Estimates, from a fitted model

Columns: ML-estimated thermal conductivity [W/mK]; ML-estimated Debye temperature Θ_D [kelvins]; ML-estimated volume modulus [gigapascals]; ML-estimated average volume per atom [Å^3]; ML-estimated melting point T_m [K]
Zr2InGa2 is 16.4 338 104 19.3 1610
NiEuSb is 8.7 225 65 23 1478
MnTe<sub>3</sub>P is 3.39 161 28.4 29 934
ErMn3TlSb3Rh3 is 3.85 231 101 18.9 1397
Rb<sub>2</sub>Ga<sub>2</sub>As<sub>3</sub> is 1.54 213 31.2 29 1094
Pd2Ge3 is 27.7 277 120 16.7 981
ZrBa<sub>6</sub>Ge<sub>3</sub>Se<sub>11</sub> is 0.495 199 35.3 30 1455
MgRbAs is 3.04 254 28.1 29 1296